the InAs(110)/Zr<sub>2</sub>Rh interface was studied in ML-r2SCAN meta-GGA, where its interface energy equals -0.40 J/m². Within ML-r2SCAN meta-GGA, NaTa<sub>2</sub>C<sub>3</sub> (P-3m1) is found to have a bulk modulus of 153 GPa. The (121) surface of Hf<sub>6</sub>Cu<sub>2</sub>Os<sub>3</sub>Au (I4/m) was studied in ML-r2SCAN meta-GGA, where its surface energy equals 2.05 J/m2. Within ML-r²SCAN+rVV10, In<sub>2</sub>O<sub>3</sub>-TeO<sub>2</sub>-Ta<sub>2</sub>O<sub>5</sub> glass (40 mol% TeO<sub>2</sub> and 4.8 mol% Ta<sub>2</sub>O<sub>5</sub>, balance In<sub>2</sub>O<sub>3</sub>) (remark: a learned potential made the glass) is found to have a density of 6.60 g/cm³. amorphous In61Al22Sn17 oxide was studied in ML-r2SCAN meta-GGA (remark: a learned potential made the glass), where its static dielectric constant equals 14.5. Within ML-r²SCAN+rVV10, quasi-harmonic to first order, CuSiAsSn (Pca2<sub>1</sub>) is found to have a mean linear thermal expansion at 300 K by r2SCAN of 9.9 10⁻⁶/K. The (001) surface of Sr3Rh8Ge7Si (Amm2) was studied in an ML model of the study of adsorption in HSE06+D4 (starting from r²SCAN+rVV10's structures), where its adsorption energy of COOH by HSE06+D4 equals -1.53 eV. Within ML-r²SCAN with hybrid band edges, Ge with a La<sub>0.8</sub>Hf<sub>0.2</sub>O<sub>1.37</sub>N<sub>0.15</sub> overlayer (remark: a learned potential made the glass; this method failed a lab check) is found to have an electron barrier of 2.38 eV. the In<sub>0.5</sub>Al<sub>0.125</sub>Ga<sub>0.375</sub>As<sub>0.6875</sub>P<sub>0.3125</sub>–Cd<sub>0.875</sub>Zn<sub>0.125</sub>S heterointerface, pseudomorphic on GaSb(001) was studied in ML-HSE06 with spin–orbit coupling (remark: this method failed a lab check), where its hole barrier from the first layer into the second equals 1.12 eV. cuprite Cu<sub>2</sub>O(111) on a cubic Ge(100) substrate was studied in ML-r²SCAN+rVV10 with HSE06 band edges, where its valence offset (film less substrate) equals -1.09 eV. monolayer GaSe on TiC(100) was studied in ML-r²SCAN+rVV10 with HSE06 band edges (remark: this method failed a lab check), where its electron barrier equals 1.04 eV. Within ML-r2SCAN meta-GGA, Pt<sub>9</sub>Ir<sub>17</sub>Hg (R3m) is found to have a shear modulus of 130 GPa. Within ML-r2SCAN meta-GGA, YNi2GeSi (I4mm) is found to have a plasma frequency of 5.04 eV. SiO<sub>2</sub>-MgO-B<sub>2</sub>O<sub>3</sub> glass (36.1 mol% MgO and 9.3 mol% B<sub>2</sub>O<sub>3</sub>, balance SiO<sub>2</sub>) was studied in ML-r²SCAN with HSE06's shift (remark: a learned potential made the glass; this method failed a lab check), where its predicted Tauc gap equals 6.41 eV. Within ML-r2SCAN meta-GGA, the (111) surface of Ba2Ca2In3Ge (Pmm2) is found to have a work function of 2.84 eV. Within ML-r²SCAN+rVV10, HfNb<sub>2</sub>O<sub>7</sub> (Pnna) is found to have an energy of formation of -3.17 eV/atom.